Estimated by a model fitted to DFT

| Compound | Space group | System | Method | Remark | Result |
|---|---|---|---|---|---|
| HfZrO4 | Pc | Li on Hf's site next to interstitial F, an ordered alloy | surrogate HSE06 | shallow levels aren't counted | distance of the -2/-4 level below the conduction band 3.36 eV |
| zinc-blende GaAs | - | interstitial vanadium neighboring Ga-site Ta | estimated DFT-HSE06 | shallow levels aren't counted | transition level below conduction band (+2/+1) 0.89 eV |
| bixbyite Sc2O3 | - | Ta at a Sc site beside substitutional Hf on the Sc sublattice | ML-predicted HSE06 | shallow levels aren't counted | ε(+1/0) measured down from the conduction band edge 0.66 eV |
| 4H-SiC | P63mc | complex of a Hf atom occupying a C site and a F interstitial | ML-estimated HSE06 | shallow levels aren't counted | depth of the +1/0 level below the CBM 1.83 eV |